Surrogate-model predictions

Ag(100) deposited on TaN(10-11) (P-62m) by estimated r2SCAN+rVV10 => work of separation 2 J/m2
PrB<sub>6</sub>(111) deposited on LaB<sub>6</sub>(111) by estimated r2SCAN+rVV10 => work of separation 2.9 J/m2
TbMg(111) deposited on Nb<sub>3</sub>Si<sub>2</sub>(110) by estimated r2SCAN+rVV10 => work of separation 3 J/m2
Au(111) deposited on TbN(100) by estimated r2SCAN+rVV10 (remark: this method failed a lab check: work of separation) => work of separation 1.6 J/m2
TiTc(110) deposited on NbRu(101) by estimated r2SCAN+rVV10 => work of separation 6 J/m2
P6/mmm AlB2(0001) on R-3 CaSnF6(11-20) by estimated r2SCAN+rVV10 (remark: this method failed a lab check: work of separation) => work of separation 1.6 J/m2
Im-3m W(110) on Pm-3n Nb3Ge(100) by estimated r2SCAN+rVV10 => work of separation 4.6 J/m2
Ba<sub>2</sub>ZrS<sub>4</sub>(001) deposited on Na<sub>4</sub>OI<sub>2</sub>(001) by estimated r2SCAN+rVV10 => work of separation 0.2 J/m2
Hf<sub>2</sub>N<sub>2</sub>S(01-11) deposited on SrMg<sub>2</sub>N<sub>2</sub>(10-11) by estimated r2SCAN+rVV10 => work of separation 1.4 J/m2
TiRu(100) deposited on Nb<sub>3</sub>Sn(111) by estimated r2SCAN+rVV10 => work of separation 4.4 J/m2
MgPSe<sub>3</sub>(0001) deposited on La<sub>2</sub>O<sub>2</sub>S(0001) by estimated r2SCAN+rVV10 => work of separation 0.3 J/m2
HgCdO<sub>2</sub>(11-1) deposited on ScNbO<sub>4</sub>(010) by estimated r2SCAN+rVV10 => work of separation 1.2 J/m2
La(111) bonded to PdSi(111) (MnP type) by estimated r2SCAN+rVV10 (remark: this method has passed no lab check, and failed one on pairs that react) => work of separation 3 J/m2
Pt(100) deposited on BaAg<sub>5</sub>(0001) by estimated r2SCAN+rVV10 => work of separation 3.2 J/m2
WSi<sub>2</sub>(110) deposited on RbTmS<sub>2</sub>(0001) by estimated r2SCAN+rVV10 (remark: this method failed a lab check: work of separation) => work of separation 0.3 J/m2
bcc W(110) deposited on Ag<sub>3</sub>AsS<sub>3</sub>(11-20) by estimated r2SCAN+rVV10 (remark: this method failed a lab check: work of separation) => work of separation 2.5 J/m2
I4/mmm NbPd3(001) on C2/m Pt3Si(10-1) by estimated r2SCAN+rVV10 => work of separation 4 J/m2
K<sub>2</sub>O(110) deposited on SiC<sub>2</sub>N<sub>4</sub>(110) by estimated r2SCAN+rVV10 => work of separation 0.9 J/m2
Ir<sub>3</sub>Si<sub>4</sub>(100) deposited on RbDyO<sub>2</sub>(10-14) by estimated r2SCAN+rVV10 (remark: this method failed a lab check: work of separation) => work of separation 1.3 J/m2
NbTe<sub>4</sub>(110) deposited on KO(010) by estimated r2SCAN+rVV10 (remark: this method failed a lab check: work of separation) => work of separation 0.2 J/m2
Cu<sub>2</sub>ZnGeSe<sub>4</sub>(001) deposited on Sr<sub>2</sub>Sn(001) by estimated r2SCAN+rVV10 => work of separation 1.2 J/m2
GaF<sub>3</sub>(10-14) deposited on SiO<sub>2</sub>(100) (P4<sub>1</sub>2<sub>1</sub>2) by estimated r2SCAN+rVV10 => work of separation 2.6 J/m2
TaN(11-20) (P-6m2) deposited on Pb(110) by estimated r2SCAN+rVV10 => work of separation 2.1 J/m2
MgO<sub>2</sub>H<sub>2</sub>(0001) deposited on Rb<sub>2</sub>PtC<sub>2</sub>(11-20) by estimated r2SCAN+rVV10 => work of separation 0.5 J/m2